Estimates, from a fitted model

Each compound, then its ML-estimated indentation hardness [GPa]
cubic HfTaTiVZr (Im-3m, no. 229) 3.73
Ni3O0.16S3.84 3.86
Co(AlGe)2 6.6
SmSiRh3 5.3
C4Au6S4Tc 2.00
cerium cobalt phosphide Ce2CoP3 6.0
cubic Ge0.99Rh0.01 (Im-3m, no. 229) 4.81
intermetallic CaAl5 2.89
silver phosphide 1.87
Hf2GeC (P63/mmc) 4.86
Zn0.95Cd0.05O 4.57
Al2Ge4NiZr2 6.1
intermetallic Cd0.96Rh0.04 0.95
Nd2SSe2 2.98
Co2Ti3O8 8.0
NbSeZr 5.6
Al(CuB)2 10.5
strontium holmium copper sulfide SrHoCuS3 2.88
hafnium niobium selenide HfNbSe 5.00
La3OsC4 8.6
barium mercury iodide BaHg3I8 0.50
ytterbium calcium magnesium antimonide Yb0.92Ca0.08Mg2Sb2 3.29
Pb0.95Ni0.1Nb1.9Ru0.05Re0.01O6 (R3) 4.77
Ta2SbIr 6.5